Machine-learning estimates, not calculations

According to ML-predicted r²SCAN+rVV10, Sc₂C(01-11) with a Nb₂AlC(0001) overlayer has a W_sep of 3.53 J/m². According to ML-predicted r²SCAN+rVV10, WP₂(010) with a Ta₅B₆(010) overlayer has a W_sep of 3.02 J/m².